single-layer molybdenum disulfide on a Ti2CCl2 electrode
functional: ML-r2SCAN+rVV10
unrelaxed W_sep: 0.30 J/m2

monoclinic CuAl5Se8 (space group C2)
functional: ML-r2SCAN
estimated bandgap: 1.60 eV

K4Cu2Te2S (space group P-1), (011) surface, from the bulk band edges
functional: ML-r2SCAN+rVV10
valence band maximum below the vacuum level: 3.07 eV

trigonal Mg3Cr2Ru (space group P-3m1), (0001) surface plane
functional: ML-r2SCAN
electron work function: 3.48 eV